Machine-learning estimates, not calculations

We ran ML-predicted r2SCAN+rVV10 on cubic LaPb<sub>3</sub> (110) covered by tetragonal W<sub>5</sub>Si<sub>3</sub> (110) and found that its ideal work of separation (W<sub>sep</sub>) is 2.36 J m-2.